- Bi2NiO6 (space group Pnnm): ML-r2SCAN+U shifted to the HSE06 gap birefringence Δn at 589 nm 0.36
- Rb2NiVS4 (space group Fddd): ML-r2SCAN+rVV10 shifted to the HSE06 gap birefringence Δn at 589 nm 0.79